A machine-learned model estimated all of the following values to approximate the stated functional; they are not calculations or measurements. Some random noise has been added.

The ML-estimated HSE06 functional places the binding energy of the added interstitial for the vacancy-centred SeV cluster in elemental silicon-I after capturing an interstitial N atom (remark: all defects neutral) at about 3.94 eV.
The ML-estimated r²SCAN result for the dopant segregation energy of the Se_Si substitutional defect located at the Si(001)/Sc boundary (remark: an idealized interface) is -3.4 eV.
The predicted complex binding energy for neutral pair from neutral constituents (isolated defects minus complex) for Co on W's site next to Sc on W's site in 2H-WSe2 (P63/mmc), using ML-estimated HSE06, is 0.6 eV.
Entry for Mg occupying one Si site at the boundary between SiGe(001) and a film of VRh3 (remark: an idealized interface): ML-estimated r²SCAN best-site segregation energy (interface minus semiconductor interior) = about -1.76 eV.
In the case of the N_i defect at the buried interface of Y-covered Ge(111) (remark: an idealized interface), the interface segregation energy from ML-estimated r²SCAN is about -3.5 eV.
In this work, the interstitial binding energy (relative to the existing neutral cluster and a distant neutral interstitial, positive if bound) for a single Fe interstitial held at a monovacancy with two S substituted in its first shell in diamond-cubic Ge (Fd-3m) at the ML-estimated HSE06 level is 2.9 eV.
